Estimates, from a fitted model

# ML-estimated band gap [eV]; ML-estimated modulus of compression [GPa]
BrO2V, 1.47 27
Sn0.4Ta1.6N3.03O0.12, 1.69 240
Sr3Ta2ZnO9, 4.47 150
Bi0.3Dy0.7VO4, 2.82 130
Ba2Co0.95Pd0.05Ag2Se2O2, 1.41 61
Ag2FeSe4Ti, 0.97 46
BaMgSe4Si, 3.28 32
InNaS6Sn2, 1.96 37